Estimates, from a fitted model

Columns: ML-estimated band-gap energy [eV]; ML-estimated volume per atom [Å³]; ML-estimated formation enthalpy [eV per atom]; ML-estimated hardness [gigapascals]; ML-estimated static dielectric constant ε(0)
Cu1.222Ga5.187Se6.791S0.8: 1.88 23.1 -0.72 3.37 10
KO3Si3 (Fddd): 2.78 16.77 -1.94 7.3 7.5
InNaS4Ti: 1.74 22.5 -1.19 2.03 20
N2Nb: 1.46 9.64 -0.73 24.0 29
Zr1.86Cu0.7Ag0.3S4: 1.21 20.7 -1.47 3.87 19
BaO4Sb2: 3.32 19.65 -2.04 2.52 11
AgCdVSe4: 1.05 25.1 -0.51 1.77 11
ErCuS3Pd: 1.33 19.01 -1.19 3.00 15
S4SrY2: 3.04 24.1 -2.44 3.10 13
MnNOSm: 1.31 13.56 -2.07 7.0 23
GaGe3LiS10Sn: 2.86 23.5 -0.65 2.47 9
Bi1.2Sb0.8YO4Cl: 2.23 16.30 -2.20 3.36 23
Ga4S3Sb6: 0.92 26.0 -0.41 2.49 18
SnP2Se3O3: 2.64 21.0 -1.07 1.98 12
Li0.2Zn1.72Ge0.28Ga0.8N3: 2.39 11.50 -0.35 11.0 11
AuIn5Se8: 1.10 27.7 -0.55 1.79 12
CuS4TiY2: 0.99 18.95 -1.77 3.65 16
Cu3LaSe3: 1.07 20.5 -0.93 2.18 16
PbS4Y2: 2.00 23.8 -1.84 2.42 29
Ba2Se4Zr: 1.08 30.6 -2.00 2.06 33
Rb2AgBi0.88Sb0.12Cl6: 2.65 30.4 -1.47 0.78 12
SiHgCu2S0.4Se3.6: 1.31 22.0 -0.38 2.19 14
Pb0.4Ca0.3Sr0.255Ba0.045MoO4: 3.50 14.32 -2.30 3.41 14
BaCuO2: 1.38 16.12 -1.87 4.12 14